Na3As (0001) on top of HfIr3 (111) by ML-r²SCAN+rVV10 => closest atomic contact across the interface 2.6 Å
Tl2BiAuBr6 (P1) by ML-r²SCAN+rVV10 shifted to the HSE06 gap => absorption threshold for vertical transitions at α = 10 μm⁻¹ 3.7 eV